| compound | symmetry | method | result |
|---|---|---|---|
| SrYAuTe2Se | P4, no. 75 | ML-r2SCAN+rVV10 | mean sound speed 2.01 km s⁻¹ |
| YTlSiO5 | Pbca, no. 61 | ML-r2SCAN | predicted direct band gap with SOC 2.31 eV |
| P-62m Pd2Si(0001) on I41/a ZrGeO4(112) | - | ML-r2SCAN+rVV10 | shortest nearest-neighbour distance across the interface 1.70 Å |
| Ba4CdGaMo2O12 | R3, no. 146 | ML-r2SCAN+U | magnon bandwidth W 12.0 meV |